Au1 Ba2 O5 Tb1 (P-1) by ML-r2SCAN+U → direction-averaged coefficient of linear thermal expansion (CLTE) at 300 K 10.7 ppm/°C
Ga4 N1 Si4 Tc3 (I4), (110)-oriented surface by ML-DFT-r2SCAN → WF 4.46 eV
MgBe4CuO6 (I-42m), at 300 K by ML-DFT-r2SCAN → lattice thermal conductivity κ_pure of isotopically pure material 27.0 W/(m K)
Au3 Ba1 (Cmmm) by ML-DFT-r2SCAN → formation enthalpy -0.59 eV per atom